Surrogate-model predictions

crystal, space group, case, theory, remark, result
fluorite CaF₂, -, Na-S pair (Na(Ca)–S(F)), estimated DFT-HSE06, -, binding energy (positive if they attract) (Na_Ca(+1) + S_F(+4) → Na_Ca–S_F(+5)) 1.78 eV
m-ZrO₂, -, Ba-C pair (Ba(Zr)–C(O)), ML-predicted DFT-HSE06, shallow levels aren't counted, transition level above valence band (+2/-1) 3.34 eV
MgO, Fm-3m, Al on Mg's site next to Y on Mg's site, ML-estimated DFT-HSE06, -, binding energy (positive if they attract) (Al_Mg(+1) + Y_Mg(0) + e⁻ → Al_Mg–Y_Mg(0)) 0.46 eV
diamond-cubic Ge, Fd-3m, "interstitial H next to interstitial vanadium (V, which isn't a vacancy)", surrogate DFT-HSE06, -, binding energy (positive if they attract) (Fermi level at the valence band's top) 0.83 eV
C, Fd3̄m, Au-F pair (Au(C)–Fᵢ), estimated DFT-HSE06, -, binding energy (positive if they attract) (Au_C(+1) + F_i(-1) → Au_C–F_i(0)) 2.75 eV
ordered zinc blende In₀.₅Ga₀.₅As, -, "interstitial W diffusion, charge state 0", surrogate DFT-r2SCAN, -, migration barrier 0.78 eV
4H-SiC, -, Au-H pair (Au(Si)–Hᵢ), ML-estimated DFT-HSE06, shallow levels aren't counted, transition level above valence band (+1/0) 0.17 eV
HfZrO4, Pc, "B on Hf's site next to Ga on Hf's site, an ordered alloy", estimated DFT-HSE06, -, binding energy (positive if they attract) (between neutral defects) 1.13 eV
α-quartz SiO₂, -, "interstitial Ba diffusion, charge state +2", ML-DFT-HSE06, -, migration barrier 0.36 eV
wurtzite AlN, -, Si-Na pair (Si(Al)–Naᵢ), ML-predicted DFT-HSE06, shallow levels aren't counted, transition level above valence band (+2/0) 4.53 eV
α-Al₂O₃, -, Fe-Na pair (Fe(Al)–Na(Al)), surrogate DFT-HSE06, shallow levels aren't counted, transition level above valence band (-1/-2) 2.16 eV
rutile GeO2, P42/mnm, F on O's site next to Sr on Ge's site, ML-DFT-HSE06, shallow levels aren't counted, transition level above valence band (+2/+1) 0.1 eV
A-type La₂O₃, -, Sc-Sr pair (Sc(La)–Sr(La)), surrogate DFT-HSE06, shallow levels aren't counted, transition level below conduction band (-1/-2) 0.2 eV
GaN, P63mc, "Ge migration by the interstitial mechanism, wurtzite, charge 0", surrogate DFT-r2SCAN, -, migration barrier 1.12 eV
monoclinic HfO₂, P2₁/c, Sn-K pair (Sn(Hf)–Kᵢ), ML-DFT-HSE06, shallow levels aren't counted, transition level above valence band (+1/-1) 4.25 eV
zinc blende InP, -, Li-Sc pair (Li(In)–Sc(In)), ML-estimated DFT-HSE06, -, binding energy (positive if they attract) (Li_In(-1) + Sc_In(0) → Li_In–Sc_In(-1)) 0.05 eV
LiTaO3, R3c, "S migration by the interstitial mechanism, rhombohedral, charge 0", surrogate DFT-HSE06, -, migration barrier 0.78 eV
HfSiO4, I41/amd, B on Hf's site next to Ge on Si's site, surrogate DFT-HSE06, -, binding energy (positive if they attract) (B_Hf(+1) + Ge_Si(0) → B_Hf–Ge_Si(+1)) 0.67 eV
wurtzite ZnO, -, "interstitial P diffusion, charge state -1", ML-DFT-r2SCAN, -, migration barrier 1.16 eV
bixbyite In₂O₃, -, S-Sn pair (S(O)–Sn(In)), estimated DFT-HSE06, -, binding energy (positive if they attract) (Fermi level at the conduction band's bottom) -0.02 eV
diamond cubic Si, -, Li-Si pair (Liᵢ–Siᵢ), ML-estimated DFT-HSE06, shallow levels aren't counted, transition level above valence band (+1/0) 0.6 eV
h-BN, -, H-Li pair (Hᵢ–Liᵢ), ML-predicted DFT-HSE06, shallow levels aren't counted, transition level above valence band (+2/0) 1.53 eV
bulk 2H-WS₂, -, "interstitial Ca diffusion, charge state +2", ML-DFT-HSE06, -, migration barrier 1.34 eV
bixbyite Y₂O₃, -, "Vac(O)-mediated S(O) diffusion, charge state 0", ML-estimated DFT-HSE06, -, migration barrier 2.98 eV
2H-WSe₂, -, Hf-Mg pair (Hf(W)–Mg(W)), ML-DFT-HSE06, -, binding energy (positive if they attract) (Hf_W(-1) + Mg_W(0) → Hf_W–Mg_W(-1)) 0.84 eV
β-Ga₂O₃, -, vacancy-Ni pair (Vac(Ga)–Niᵢ), ML-predicted DFT-HSE06, shallow levels aren't counted, transition level above valence band (+1/0) 1.17 eV
GaSb, F-43m, "Au migration by the interstitial mechanism, zinc-blende, charge +1", estimated DFT-HSE06, -, migration barrier 0.34 eV
zinc blende GaP, -, "interstitial La diffusion, charge state +3", surrogate DFT-r2SCAN, -, migration barrier 1.43 eV
ZrSiO₄, I4₁/amd, Ge-vacancy pair (Ge(Zr)–Vac(Zr)), surrogate DFT-HSE06, shallow levels aren't counted, transition level above valence band (-4/-6) 5.68 eV
β-Si₃N₄, -, Sn-Fe pair (Sn(Si)–Feᵢ), ML-DFT-HSE06, shallow levels aren't counted, transition level above valence band (-1/-2) 4.39 eV
rutile TiO2, P42/mnm, B on Ti's site next to Ca on Ti's site, surrogate DFT-HSE06, shallow levels aren't counted, transition level above valence band (0/-1) 0.54 eV
SnO2, P42/mnm, "W migration by the interstitial mechanism, rutile, charge +4", ML-DFT-HSE06, -, migration barrier 1.62 eV